Estimated by a model fitted to DFT

surrogate HSE06 predicts that Sc substituting for Hf with the Fe_i defect as its nearest neighbour in monoclinic HfO2 has a binding energy when E_F lies at the conduction band's bottom of -0.1 eV.